Surrogate-model predictions

* LaNi2(110)/Cu2SiS3(010) junction: ML-r2SCAN+rVV10 (remark: this method failed a lab check: work of separation) separation work 2.34 J m-2
* IrO2(110)/Bi2Te3(0001) junction: ML-r2SCAN+rVV10 (remark: this method failed a lab check: work of separation) separation work 0.83 J m-2
* Ag(001) bonded to Ti-terminated 211 MAX-type Ti2GaC(0001): ML-r2SCAN+rVV10 (remark: this method has passed no lab check, and failed one on pairs that react) ideal work of separation (W_sep) 3.32 J m-2
* RuAl(100)/cubic CdSe(100) junction: ML-r2SCAN+rVV10 (remark: this method failed a lab check: work of separation) separation work 2.78 J m-2
* ZrSi(010)/BaSnO3(100) junction: ML-r2SCAN+rVV10 (remark: this method failed a lab check: work of separation) separation work 1.77 J m-2
* Fm-3m Ag(110) on Pnma SrNbO3(100): ML-r2SCAN+rVV10 separation work 1.57 J m-2
* NbGa3(112)/rhombohedral Ga2O3(01-12) junction: ML-r2SCAN+rVV10 (remark: this method failed a lab check: work of separation) separation work 1.69 J m-2
* CuAl2(110)/BeO(11-20) junction: ML-r2SCAN+rVV10 (remark: this method failed a lab check: work of separation) separation work 0.65 J m-2